Estimates, from a fitted model

# ML-estimated point of fusion [kelvins]; ML-estimated formation enthalpy [eV/at.]; ML-estimated Young's modulus E [GPa]; ML-estimated atomic volume [Å³]; ML-estimated thermal conductivity [W m⁻¹ K⁻¹]
CeAs5 (P21/m, No. 11), 1194, -0.59, 78, 23.1, 2.23
ZnAuSi, 919, -0.11, 94, 16.85, 40.7
Zn2Ge3Cl10, 424, -1.10, 19.1, 26.9, 0.88
Ag2PtO2, 1155, -0.34, 57, 13.77, 2.47
Nd2Fe2MoO8, 1619, -2.61, 138, 12.66, 1.80
TaO12, 401, -0.49, 25.5, 15.15, 1.76
Mo2O, 1889, -0.75, 223, 12.32, 17.6
NbGaNi6 (Pmm2, No. 25), 1556, -0.32, 238, 11.90, 25.5